Machine-learning estimates, not calculations

| formula | functional | remark | work of separation per unit area [J m-2] |
|---|---|---|---|
| P41212 Ti5Si4(101) on Fm-3m RbBr(100) | ML-estimated r2SCAN+rVV10 | this method failed a lab check: work of separation | 0.56 |
| MoP(10-11)/Au(100) | ML-estimated r2SCAN+rVV10 | - | 2.74 |
| Fm-3m Cu(100) on Im-3m Nb(110) | ML-estimated r2SCAN+rVV10 | - | 3.67 |
| hexagonal Co(0001)/Nd2O3(0001) | ML-estimated r2SCAN+rVV10 | this method failed a lab check: work of separation | 1.37 |